Machine-learning estimates, not calculations

According to estimated r2SCAN+rVV10, FeNi3(110) deposited on AlPO4(0001) (remark: this method failed a lab check: work of separation) has a work of separation of 1.75 J/m².